These calculated values have been blurred a little, so none is exact.

System: Fm-3m Al(100) on C2221 BaNb2O6(021) (remark: this method failed a lab check: a barrier's change between two metals on one substrate); functional: approximate r2SCAN+rVV10 with HSE06 band edges; hole barrier height: 3.77 eV.
[approximate r2SCAN+rVV10 with HSE06 band edges] The hole barrier height for AlN (11-20) with a monoclinic MoO2 (10-1) overlayer (remark: this method failed a lab check: a barrier's change between two metals on one substrate) is about 2.16 eV.
When YGe on β-Ga2O3(010) (remark: this method failed its lab check) is treated with approximate r2SCAN with HSE06 band edges, the hole barrier height is 3.57 eV.
Within the approximate r2SCAN with HSE06 band edges approximation, the hole barrier height for the Be2Fe/GaN (0001) contact (remark: this method failed its lab check) takes the value about 2.7 eV.
With approximate r2SCAN+rVV10 with HSE06 band edges, the hole barrier height for an Au (110) contact to monolayer WSe2 (remark: this method failed a lab check: a barrier's change between two contacts, against spectra) is about 0.87 eV.
For reference, the approximate r2SCAN+rVV10 with HSE06 band edges hole barrier height for P63/mcm Ti5Si3(10-10) on C2/c BiVO4(010) (remark: this method failed a lab check: a barrier's change between two metals on one substrate) is about 2.93 eV.
The hole barrier height for a TiTe2 contact to monolayer WSi2N4 (remark: this method failed a lab check: a barrier's change between two contacts, against spectra), according to approximate r2SCAN+rVV10 with HSE06 band edges, is 0.43 eV.
Estimated hole barrier height for P63/mmc Co(0001) on F-43m InAs(110) (remark: this method failed a lab check: a barrier's change between two metals on one substrate) (approximate r2SCAN+rVV10 with HSE06 band edges): 0.78 eV.
If you need the hole barrier height for Pnma ZrPtGe(100) on Pm-3m KMgH3(100) (remark: this method failed a lab check: a barrier's change between two metals on one substrate), approximate r2SCAN+rVV10 with HSE06 band edges gives 2.8 eV.
In the approximate r2SCAN with HSE06 band edges description of Sr3Ca on amorphous HfO2 (remark: a learned potential made the glass; doubtful), the hole barrier height is about 5.2 eV.
For Ti2Cu3 on Ge(001) (remark: this method failed its lab check), the approximate r2SCAN with HSE06 band edges hole barrier height is 0.29 eV.
Our approximate r2SCAN+rVV10 with HSE06 band edges estimate of the hole barrier height for NaNO3 (10-14) with a ZrSi2 (010) overlayer (remark: this method failed a lab check: a barrier's change between two metals on one substrate) is 4.71 eV.
Next is P21/c MoO2(010) on Pnma SnSe(100) (remark: this method failed a lab check: a barrier's change between two metals on one substrate), where approximate r2SCAN+rVV10 with HSE06 band edges puts the hole barrier height at 0.1 eV.
For orthorhombic BaTiO3 (010) with a PtSn (10-10) overlayer (remark: this method failed a lab check: a barrier's change between two metals on one substrate), approximate r2SCAN+rVV10 with HSE06 band edges gives the hole barrier height as about 2.80 eV.
